Rough figures, taken from calculations and perturbed at random.

The approximate r2SCAN+rVV10 with HSE06 band edges functional places the valence band offset ΔEv (positive if lower in MoSeTe) for MoSeTe on WSe2 (remark: this method failed a lab check: barrier for holes) at 0.08 eV.
The predicted binding energy for neutral pair from neutral constituents (energy released on pairing) for a V_In-Zn_Ga pair in CuAu-type InGaAs2 (long-range-ordered alloy) (remark: Zn_Ga–v_In(0) can rearrange into a lower defect; the host may rearrange around Zn_Ga–v_In(0); v_In can rearrange into a lower defect), using approximate HSE06, is about 1.37 eV.
System: a Zr_Si-C_O pair in alpha-quartz silicon dioxide (P3221) (remark: C_O–Zr_Si(-1) has rearranged away from the named sites; C_O–Zr_Si(-2) has rearranged away from the named sites); functional: approximate HSE06; ε(-1/-2) − Ev: 4.6 eV.
Within the approximate PBE0 approximation, the ε(0/-2) − Ev for a Ga_Zr-Al_Zr pair in m-zirconium dioxide takes the value about 2.17 eV.
In approximate HSE06 (Ansatz, unrelaxed), the segregation energy relative to the bulk associated with the gallium dopant replacing silicon at site 1 of atomic plane 3 (coordinated by 4 Si) at the interface between silicon and amorphous Co0.50Si0.50, sample 3 is -0.09 eV.
Method: approximate HSE06; property: binding energy for B_Si^× + B_Si^× → (B_Si-B_Si)^× (energy released on pairing); structure: a B_Si-B_Si pair in alpha-quartz silicon dioxide (remark: the host may rearrange around B_Si–B_Si(0)); value: 1.90 eV.
Property: binding energy for Be_Ga′ + Zr_Ga^• → (Be_Ga-Zr_Ga)^× (energy released on pairing); system: a Zr_Ga-Be_Ga pair in monoclinic gallium(III) oxide; approximate PBE0 value: about 0.48 eV.
For a system consisting of an O_i-Ti_Hf pair in baddeleyite-type hafnia, the approximate HSE06 binding energy for Ti_Hf′ + O_i′′ → (Ti_Hf-O_i)′′′ (energy released on pairing) is about 0.3 eV.
We report the approximate HSE06 metastable Ec − ε(+1/0) for a H_i-Al_Zn pair in cubic zinc sulphide as about 2.80 eV.
With approximate r2SCAN+rVV10 with HSE06 band edges, the conduction band offset ΔEc (positive if lower in HfS2) for trigonal HfS2(0001) with a trigonal CaCd2Sb2(0001) overlayer is 0.41 eV.
This section concerns F-43m NiMnSb(111) on R-3m KDyS2(0001) (remark: this method failed a lab check: a barrier's change between two metals on one substrate; 4f levels left out), whose p-SBH in approximate r2SCAN+rVV10 with HSE06 band edges is -0.26 eV.
In the approximate r2SCAN description of interfacial As-site Bi in the In0.5Al0.5As/In0.5Ga0.5As(001) heterostructure (1.44×10¹⁴ atoms/cm²), the site energy w.r.t. the main interface site (substituting for As, 1st In0.5Ga0.5As atomic layer) is about 0.08 eV.
The table lists the approximate r2SCAN+rVV10 with HSE06 band edges conduction band offset ΔEc (positive if lower in Ba4As2O) for P-3m1 Ge2Sb2Te5(0001) on I4/mmm Ba4As2O(001) as -0.6 eV.
